{"compound": "Ba2CdTe3", "space_group": "Pnma, no. 62", "method": "ML-r2SCAN+D4", "predicted energy gap [eV]": 1.79}